Machine-learning estimates, not calculations

crystal & functional & interfacial work of separation [J m-2] \\
\hline
C15 PrPt2(110)/cubic iridium(110) stack & estimated r2SCAN+rVV10 & 4.7 \\
cubic scandium trialuminide (111)/face-centered cubic aluminum(110) stack & estimated r2SCAN+rVV10 & 1.84 \\